ML estimates for materials that may not exist

## Ca2BeSb2 in No. 72
ML-r2SCAN+rVV10 results
bulk modulus K: 48.0 GPa

## BaRa3Cu8O12 in Amm2, (413) surface
ML-r2SCAN+U+rVV10 results
IP: 4.20 eV

## SiO2 in No. 82, migration of the Si vacancy, ion charge: 3, path: the easiest
ML-HSE06 on a learned potential's paths results
migration energy barrier: 1.95 eV

## Ba4AlZn3 in No. 123
ML-r²SCAN results
ωp: 3.73 eV